- junction between In0.75Ga0.25As0.1875P0.8125 and In0.625Al0.1875Ga0.1875As, pseudomorphic on InAs(001): ML-HSE06 + spin-orbit coupling (remark: this method failed a lab check) valence band offset of In0.75Ga0.25As0.1875P0.8125 with respect to In0.625Al0.1875Ga0.1875As -0.09 eV
- Hf15SiO32 in Im-3m, interstitial Si: ML-HSE06 (remark: further charges may be stable) (0/+1) CTL above the VBM 4.29 eV
- Fe(110) on SrF2(110) (fluorite structure): ML-r²SCAN+rVV10 with HSE06 band edges electron Schottky barrier 3.24 eV
- monolayer SnS2 on Au(111): ML-r²SCAN+rVV10 with HSE06 band edges (remark: this method failed a lab check) electron Schottky barrier 0.17 eV